Surrogate-model predictions

{"formula": "YGe3(010) (Cmcm) on top of PbSe(100) (Fm-3m)", "xc": "estimated r²SCAN+rVV10", "remark": "this method failed a lab check: work of separation", "work of interfacial separation [J/m2]": 1.4}
{"formula": "Hf2Te(100) (C2/m) on top of TiAl(101) (P4/mmm)", "xc": "estimated r²SCAN+rVV10", "work of interfacial separation [J/m2]": 2.3}